Properties predicted by machine learning for known or invented materials (not calculations)

orthorhombic Ba4AgAuO [Cmcm, no. 63] was studied in ML-r²SCAN, where its atomic volume equals 35.3 Å^3/atom.
Within ML-r²SCAN, orthorhombic ordered BiGa0.5Al0.5 [Pmm2, no. 25] is found to have a transverse acoustic velocity of 1.93 km/s.
Ba3Ga2Sb4 [C2/c] was studied in ML-r2SCAN and r2SCAN+rVV10, where its ε0 − ε∞ equals 7.7.
trigonal CaSc2S3 [P-3m1, no. 164] was studied in ML-r²SCAN, where its Pugh's ratio B/G equals 1.60.
monoclinic Cs5Ce4TlInBr17 [P21, no. 4] was studied in ML-r2SCAN+rVV10, where its Pugh's ratio B/G equals 2.37.
Within ML-r2SCAN+rVV10, monoclinic AgSe4 [P21/c, no. 14] is found to have a width of the hyperbolic frequency range of 0.001 eV.
BaRhF6 [C2/m] was studied in ML-r2SCAN+rVV10, where its crystal binding energy relative to isolated atoms equals 4.47 eV/atom.
hexagonal LaZn5 (0001) deposited on monoclinic Pt6Si5 (001) was studied in ML-r2SCAN+rVV10, where its interfacial contact potential equals -0.82 eV.
triclinic Na2Li2SiS4 [P-1, no. 2] was studied in ML-r2SCAN+rVV10 shifted to the HSE06 gap, where its Δn(589 nm) equals 0.037.
Within ML-r2SCAN+rVV10, Ba4CaSc2Si3P8 [I-4] is found to have a crystal binding energy relative to isolated atoms of 4.59 eV/atom.
orthorhombic BaCaOTe [Cmcm, no. 63] was studied in ML-r2SCAN+rVV10 shifted to the HSE06 gap, where its static electronic birefringence equals 0.086.
Na (110)/MgGa2O4 (001) (spinel structure) was studied in ML-r2SCAN+rVV10 (remark: this method failed a lab check), where its work of adhesion Wad (at most 2γ_metal) equals 0.51 J m-2.